Surrogate-model predictions

| compound | case | theory | complex binding energy for total charge +2 [eV] |
|---|---|---|---|
| rock-salt MgO | complex of the B-on-Mg substitution and Mg substituting for O at nearest-neighbour separation | ML-estimated HSE06 | 2.89 |